A fitted model's guesses for real and hypothetical materials (not first-principles results).

LaScO3/YIn0.5Lu0.5O3 on LaAl0.5Ga0.5O3(001) | an ML model of a dielectric-dependent hybrid with spin–orbit coupling (remark: this method failed a lab check) | conduction band offset E_c(YIn₀.₅Lu₀.₅O₃) − E_c(LaScO₃) -0.10 eV